# Predictions of a model fitted to DFT for materials that may not exist

Compound	Space group	System	Method	Median mean free path of heat carriers [nm]
BaCaSeTe	R3m	at a temperature of 300 K	ML-r²SCAN+rVV10	25.0
As2OTe2	C2/m	at a temperature of 300 K	ML-r²SCAN+rVV10	11.3
Na5LuW4O16	I41/a	at 300 K	ML-r²SCAN	15.6
BeO3Se	P2_1	at a temperature of 300 K	ML-r²SCAN	55
Ag2GeMgSe4	I-42m	at a temperature of 300 K	ML-r²SCAN+rVV10	3.24
V2O3(SO4)2	C2/c	at 300 K	ML-r²SCAN	14.3
Ag2MgSe13SnY6	Cc	at a temperature of 300 K	ML-r²SCAN+rVV10	13.8
Se3SnSr	Pnma	at a temperature of 300 K	ML-r²SCAN	13.0
O7P2Zn2	C2/c	at a temperature of 300 K	ML-r²SCAN	18.0
Cl12Cs2HfRb2Zr	Fm-3m	at a temperature of 300 K	ML-r²SCAN+rVV10	7.1
LaMgO4Y	Pbcm	at a temperature of 300 K	ML-r²SCAN	30.6
B3BiS6	Pca2_1	at a temperature of 300 K	ML-r²SCAN	22.2
Zn4FeGe2O10	Cmce	at 300 K	ML-r²SCAN+U	44
CsHfReN4	P-3	at 300 K	ML-r²SCAN+rVV10	11.8
chalcopyrite As2BeGe	-	at a temperature of 300 K	ML-r²SCAN	356
Ag2AlScSe4	Pmn2_1	at a temperature of 300 K	ML-r²SCAN+rVV10	3.17
Mg4CaV2O10	Cmce	at 300 K	ML-r²SCAN+U	25.6
TbZnPSeO3	P-1	at 300 K	ML-r²SCAN	26.4
BaMnS5Sc2	Pnnm	at a temperature of 300 K	ML-r²SCAN+rVV10	20.4
S4SbSm	I4_1/acd	at a temperature of 300 K	ML-r²SCAN	44
Ce2Cl4S	P2_1/m	at a temperature of 300 K	ML-r²SCAN	13.2
MgO10Ti4	Amm2	at a temperature of 300 K	ML-r²SCAN+U	13.9
AsPSZn	R3m	at a temperature of 300 K	ML-r²SCAN	103
AgLa3SiTe7	P6_3	at a temperature of 300 K	ML-r²SCAN+rVV10	33.1
IO6RbSn	P6_322	at a temperature of 300 K	ML-r²SCAN	21.9
Ca2O8Si3	C2/m	at a temperature of 300 K	ML-r²SCAN+U	27.3
CoCuHfO4	Imma	at a temperature of 300 K	ML-r²SCAN+U	33.9
B6Ca6CrO18Sc	R-3	at a temperature of 300 K	ML-r²SCAN+U	16.5
MnSnNb2O8	Cmmm	at 300 K	ML-r²SCAN+U	22.0
Cs2S4W	Pnma	at a temperature of 300 K	ML-r²SCAN+rVV10	10.0
B2FeO6V	R-3	at a temperature of 300 K	ML-r²SCAN+U	35.3
Be2Bi2Cd4Hg2S2Se9	C2	at a temperature of 300 K	ML-r²SCAN+rVV10	31.0